Surrogate-model predictions

According to ML-estimated HSE06, W on Ga's site next to interstitial Fe in zinc-blende GaP (F-43m) (remark: shallow levels aren't counted) has an acceptor level (0/−) above E<sub>v</sub> of 1.85 eV. At the ML-predicted HSE06 level, Lu<sub>Si</sub>-N<sub>O</sub> in sinoite (Si<sub>2</sub>N<sub>2</sub>O) (remark: shallow levels aren't counted) shows an acceptor level (0/−) above E<sub>v</sub> of 2.15 eV. At the ML-estimated HSE06 level, Hf<sub>Si</sub>-Mn<sub>Si</sub> in beta-Si<sub>3</sub>N<sub>4</sub> (#176) (remark: shallow levels aren't counted) shows an acceptor level (0/−) above E<sub>v</sub> of 2.03 eV. According to ML-estimated HSE06, Li<sub>Hf</sub>-Sc<sub>Hf</sub> in m-HfO<sub>2</sub> (remark: shallow levels aren't counted) has a double acceptor level (−/2−) above E<sub>v</sub> of 1.42 eV.